orthorhombic RaS₂Te (#44); ML-r2SCAN+rVV10; electron effective mass m* 0.5 m_0
monoclinic Br₆CsRb₂Y (#14); ML-r2SCAN+rVV10; electron effective mass m* 5 m_0
cubic Cl₆SnTl₂ (#225); ML-r2SCAN+rVV10; electron effective mass m* 0.5 m_0
trigonal IrMnO₆Pb (#147); ML-r²SCAN; electron effective mass m* 2.7 m_0
Rb3VO3Se (R3c); ML-HSE06 with spin-orbit coupling where it matters, over all directions; electron effective mass m* 7 m_0
monoclinic CLi₂NbO₇V (#4); ML-r2SCAN+U; electron effective mass m* 6 m_0
monoclinic Be₄C₆Na₆O₁₉ (#4); ML-r²SCAN; electron effective mass m* 0.8 m_0
orthorhombic F₃PbRb (#38); ML-r2SCAN+rVV10; electron effective mass m* 0.7 m_0
C6H5N3O4 (P-1); ML-r2SCAN+rVV10; electron effective mass m* 6 m_0
triclinic Cl₈Cu₂Ge (#2); ML-r2SCAN+rVV10; electron effective mass m* 15 m_0
monoclinic HfMg₂S₄ (#3); ML-r²SCAN; electron effective mass m* 0.7 m_0
triclinic As₂KLiO₆ (#1); ML-HSE06 with spin-orbit coupling where it matters, over all directions; electron effective mass m* 0.6 m_0
orthorhombic BiFS (#70); ML-r²SCAN; electron effective mass m* 0.4 m_0
trigonal Cd₅OSe₄ (#156); ML-r2SCAN+rVV10; electron effective mass m* 0.11 m_0
monoclinic C₁₂H₁₄As₈O₂ (#15); ML-r2SCAN+rVV10; electron effective mass m* 1.8 m_0
orthorhombic F₁₁GaTa₂ (#72); ML-r²SCAN; electron effective mass m* 4 m_0
Mg9AlNiSb2O16 (C2); ML-r2SCAN+U; electron effective mass m* 0.7 m_0
triclinic Co₂MgO₁₂Te₄ (#1); ML-r2SCAN+U; electron effective mass m* 17 m_0
Fr4Rb6SbS4Br7 (P3m1); ML-r2SCAN+rVV10; electron effective mass m* 0.7 m_0
triclinic As₇Ge₇P₂₄ (#2); ML-r2SCAN+rVV10; electron effective mass m* 0.8 m_0
triclinic H₁₆N₁₈O₆ (#2); ML-r2SCAN+rVV10; electron effective mass m* 13 m_0
triclinic In₂O₅Ta (#2); ML-r²SCAN; electron effective mass m* 0.9 m_0
In2Ag2Te2SO (C2); ML-r2SCAN+rVV10; electron effective mass m* 0.13 m_0
monoclinic Np₂O₁₂PuSb₂U (#8); ML-r2SCAN+U; electron effective mass m* 16 m_0
monoclinic C₁₄H₁₂Cl₂N₂ (#14); ML-r2SCAN+rVV10; electron effective mass m* 5 m_0
In6Ni5As2O21 (C2/c); ML-r2SCAN+U+rVV10; electron effective mass m* 4 m_0
monoclinic As₄Ru (#15); ML-r2SCAN+rVV10; electron effective mass m* 0.4 m_0
orthorhombic Se₄SnSrZn (#40); ML-r2SCAN+rVV10; electron effective mass m* 0.5 m_0
cubic BaGeHfO₆Pb (#216); ML-r2SCAN, without spin-orbit coupling, over all directions; electron effective mass m* 0.4 m_0
Mg2Rh2SeS4 (P-3m1); ML-r2SCAN+rVV10; electron effective mass m* 0.5 m_0
NaYTe2 (R-3m); ML-r2SCAN+rVV10; electron effective mass m* 0.5 m_0
trigonal AsGdO₆Sr₂ (#163); ML-r²SCAN; electron effective mass m* 0.6 m_0